Surrogate-model predictions

hexagonal Pt2B(10-10) on rhombohedral CaSnF6(01-12) / ML-r²SCAN+rVV10 (remark: this method failed a lab check: work of separation) / work of separation: 0.6 J/m2
P6/mmm YSi2(11-20) on Pm-3m ZrRu(110) / ML-r²SCAN+rVV10 / work of separation: 3 J/m2
hexagonal Zr(0001) on cubic K(111) / ML-r²SCAN+rVV10 / work of separation: 1 J/m2
hexagonal WC(11-20) on tetragonal Ba3SiO5(110) / ML-r²SCAN+rVV10 (remark: this method failed a lab check: work of separation) / work of separation: 2 J/m2